Sc₅Si₃B (P6₃/mcm)
functional: ML-DFT (r2SCAN)
ε″ (interband, 0.5 eV): 43.8